# Predictions of a model fitted to DFT for known or invented materials (not simulated directly)

With ML-r2SCAN+rVV10, we obtain for cubic Na₂Se(110) covered by orthorhombic Nb₃B₄(001) (remark: this method failed a lab check) a work of separation (WoS) of 1.17 J/m^2.

Calculations on rhombohedral Bi(0001)/trigonal La₂O₂Se(0001) with ML-r2SCAN+rVV10 with HSE06 band edges (remark: this method failed a lab check) yield an n-SBH of 2.17 eV.

With ML-r2SCAN+rVV10, we obtain for RbInPbBr₃Cl₃ (P312) a hole effective mass mp* of 7.8 m_e.

Calculations on Mo alloyed with Zr (T = 650 K) with ML-DFT (r2SCAN) yield a free energy of grain boundary segregation of -0.61 eV.